Approximate values from a learned model (not calculations)

[ML-r²SCAN with HSE06 band edges] Nb2AlC/Cd2SeTe(110) (remark: this method failed a lab check): barrier height Φ_Bn = -0.31 eV
[ML-r²SCAN] AlCuP8SeS21 [I212121], temperature: 300: isotropic average of the lattice thermal conductivity tensor at room temperature without isotopic disorder (phonon Boltzmann equation, r2SCAN meta-GGA) = 1.20 W/m-K
[ML-r²SCAN] amorphous MoWFe alloy (atomic ratio Mo:W:Fe = 55:30:15) (remark: a learned potential made the glass): mass density (ρ) = 12.63 g/cm³
[ML-r²SCAN+rVV10] a-Ta22.5Mg10.6O66.9 (remark: a learned potential made the glass): formation energy = -3.04 eV/atom
[ML-r²SCAN+rVV10] RbMo3Ta3 [P63/m], neutral vacant Ta site (Va_Ta), Ta-rich growth conditions: formation enthalpy = 2.85 eV
[ML-HSE] MgNi2(BO3)2 [Pnnm]: high-frequency dielectric constant ε_∞ = 3.27
[an ML model of a dielectric-dependent hybrid with spin–orbit coupling] β-Ga1.75In0.25O3–β-Al0.25In0.25Ga1.5O3 heterointerface, coherently strained to (001)-oriented β-Al0.5Ga1.5O3 (remark: this method failed a lab check): conduction band offset (second layer relative to the first layer) = 0.18 eV
[ML-r²SCAN+rVV10] K2SeS4 [C2/m], (10-1) surface: ionization energy = 4.59 eV
[ML-r²SCAN] Ca2GeP2O6 [P21/c]: electron effective mass m* = 1.54 mₑ
[ML-r²SCAN] lutetium orthotantalate (LuTaO4) [I41/amd]: ε_∞ (r2SCAN) = 3.88
[ML-HSE06 with spin–orbit coupling] Ga0.4375In0.5625As–ZnTe0.625Se0.375 heterointerface, coherently strained to (001)-oriented InAs0.5625P0.4375 (remark: this method failed a lab check): conduction band offset (second layer relative to the first layer) = 1.03 eV
[ML-r²SCAN] CsRb3I4 [Cmcm]: E_form = -1.71 eV/atom
[ML-r²SCAN] ScPdIn [P-62m]: K_0 = 106 GPa
[ML-r²SCAN] InSb(P2O7)2 [Pna21] (remark: without LO-TO splitting): ω_max(Γ) = 1326 cm-1
[ML-HSE] Si2OS3 [C2]: estimated band gap E_g = 4.49 eV
[ML-r²SCAN] SrCdAsH [P63mc]: electron effective mass m* = 0.167 mₑ
[ML-PBEsol+U] Yb2Mn2O7 [Fd-3m] (remark: without LO-TO splitting): ω_max(Γ) = 694 cm-1
[ML-HSE] Sb3Pd2WO12 [Pc]: estimated band gap E_g = 0.72 eV
[ML-r²SCAN] Ce6Hf4Ag3P6N5 [P4/mmm]: bare plasma frequency ω_pl = 1.74 eV
[ML-HSE06 with spin–orbit coupling] Ga0.875In0.125As–Al0.6875In0.3125As heterointerface, coherently strained to (001)-oriented Al0.0625Ga0.9375As (remark: this method failed a lab check): valence band offset (first layer relative to the second layer) = 0.30 eV
[ML-r²SCAN] CdGe4As2 [I41/amd], Ge–Cd exchange defect, charge: 0: energy required to interchange two atoms on nearby lattice sites = 0.75 eV
[ML-HSE] CaBi2Mo2O10 [I41/acd]: high-frequency dielectric constant ε_∞ = 4.57
[ML-r²SCAN+rVV10 with HSE06 band edges] LiF(100) on LuNbO4(010): valence band offset (film relative to the substrate) = -1.80 eV
[ML-r²SCAN] NaCeGa4S8 [Fddd]: m_h = 36 mₑ